Estimates, from a fitted model

Columns: ML-estimated bandgap [eV]; ML-estimated Debye temperature [K]; ML-estimated T_m [K]; ML-estimated Vickers hardness [GPa]
PrFeGe2O7 = 2.50 430 1500 7.7
CrPb1.98Ba0.02O5 = 2.33 210 1200 2.1
Sn0.53Ca0.47S = 1.61 280 1300 1.8
K2Zr0.9Ti0.1F6 = 6.95 310 950 1.8
VZnNi2O6 = 1.93 490 1500 8
Bi0.002Te0.003Sr0.999Se0.999 = 3.95 260 2300 1.5
Fe2Pb2S5 = 0.62 210 1100 1.4
K2NbAgSe4 = 2.15 150 990 1.1
GeBiSe3 = 0.66 190 940 1.3
K3SmP2O8 = 7.24 400 1500 3.2
NaGaSe2 = 2.93 210 1000 1.3
Al0.1Ga0.9N = 3.55 640 2100 16
RbLaCs2Cl6 = 6.59 150 1100 0.61
Rb2VAg2Se4 = 1.47 150 1100 1.5
In0.31Ga1.69HgSe4 = 1.88 200 1100 2.1
PbSbO2Zn = 1.46 210 1100 2.9
Rb0.98K0.02F = 10.09 230 1000 0.33
Sb2Mo0.84W0.16O6 = 2.22 320 1000 3.4
Ba0.23Sr1.77ZnWO6 = 3.65 360 1900 7.9
Ca4.9Cs0.1B3O9F (Cm) = 6.52 500 1800 6.2
Rb0.96Cs0.04LuS2 = 3.98 260 1900 2.3
SrCd0.75Ba0.25GeSe4 = 2.40 200 1200 2.4
V3.25P0.75Ag2O11 = 2.09 340 1000 4.7
Sr4TaAl0.8Ga0.2O8 (Cmmm) = 4.64 440 2100 9